# A fitted model's guesses for materials that may not exist (not calculations)

Compound & Space group & Functional & Result \\
\hline
V₃B₄ & Immm, No. 71 & ML-DFT-r2SCAN & energy of zero-point lattice vibrations 94 meV per atom \\
HfCa₃O₅ & C2/m, No. 12 & ML-DFT-r2SCAN & hole effective mass along [001] 1.75 mₑ \\